Formula	Symmetry	Functional	Ratio of bulk to shear moduli (K/G)
Sc₄Ni₃Ir	Pmm2, no. 25	ML-r2SCAN meta-GGA	3.70
LaScAl₉Pd	I4₁/amd, no. 141	ML-r2SCAN meta-GGA	1.67
Ba₂(CO₃)F₂	Pbcn, no. 60	ML-r2SCAN meta-GGA	2.47
SrVIO₆	P312, no. 149	ML-r2SCAN meta-GGA	2.43
YScBiSb	P6₃, no. 173	ML-r2SCAN+rVV10	1.67
Ba₂MgRh	P4/mmm, no. 123	ML-r2SCAN meta-GGA	2.15
Lu₃Nb₅NiAg₄Ir₄	R3m, no. 160	ML-r2SCAN meta-GGA	2.82
Fe4Co5Ge	C2/m	ML-r2SCAN meta-GGA	1.76
InCr5Se8	F-43m	ML-r2SCAN meta-GGA	2.70
TaGeTe₂PO₁₁	P2₁, no. 4	ML-r2SCAN meta-GGA	1.52
Sr₃Sn₄Ge₂	C2/m, no. 12	ML-r2SCAN meta-GGA	1.65
Pr12Cl5N15	P-62m	ML-r2SCAN meta-GGA	2.09